Zn15SnTa8N24 (P1), V_N^0, N-rich; ML-DFT (r2SCAN); formation energy 1.8 eV